Properties predicted by machine learning for real and hypothetical materials (not first-principles results)

Formula, Symmetry, System, Method, Valence band maximum below the vacuum level [eV]
(100) FeScTaO5 surface, #2, from the bulk band edges, ML-HSE06 hybrid DFT, 5.2